Machine-learning estimates, not calculations

At the estimated HSE06 level, substitutional Te on the O sublattice beside substitutional Si on the Hf sublattice in hafnon, HfSiO4 shows a binding energy for Si_Hf(-2) + Te_O(0) → Si_Hf–Te_O(-2) of 1.85 eV.

At the surrogate HSE06 level, the 1NN complex of an interstitial N atom with the I_O substitutional defect in ferroelectric orthorhombic HfO2 shows a pair binding energy at total charge 0 of 0.45 eV.

According to estimated HSE06, Ca on the La site beside a B atom occupying a La site in hexagonal La2O3 (P-3m1) has a binding energy (positive if they attract) (between neutral defects) of 0.51 eV.

At the ML-HSE06 level, Ni_i, q = +1 in ZrO2 (P21/c) (monoclinic) shows a long-range migration barrier of 2.49 eV.

At the surrogate HSE06 level, the In_Si-Sr_Si pair in β-Si3N4 shows a pair binding energy at total charge -1 of 0.4 eV.

At the ML-estimated HSE06 level, Ca on Hf's site next to Mn on Zr's site in HfZrO4 (Pc) (an ordered alloy) shows a neutral binding energy of 0.76 eV.

According to estimated HSE06, one Co atom in an interstitial position next to one B atom in place of a host Be atom in wurtzite BeO (remark: shallow levels aren't counted) has a transition level below conduction band (-3/-4) of 0.68 eV.

At the ML-estimated r2SCAN level, Bi migration by the vacancy mechanism in SiC (P63mc) (4H, on C's site, paired with a vacancy of C, charge -1) shows a migration barrier of 4.84 eV.

According to surrogate HSE06, a vacancy of Al next to interstitial Cu in sapphire (Al2O3) has an energy lowering upon pairing, v_Al(0) + Cu_i(+2) → v_Al–Cu_i(+2) of 2.79 eV.

According to ML-HSE06, the first-neighbour pair formed by an interstitial C atom and the Cd vacancy in zinc-blende CdTe has a binding energy for all-neutral constituents of 1.8 eV.

At the estimated r2SCAN level, the interstitial Ge atom, q = 0 in fluorite CaF2 shows a migration barrier of 0.75 eV.

According to ML-estimated HSE06, magnesium replacing a zinc atom next to nitrogen substituting for oxygen in wurtzite ZnO (P63mc) has a binding energy (positive if they attract) (Mg_Zn(0) + N_O(+3) → Mg_Zn–N_O(+3)) of -0.12 eV.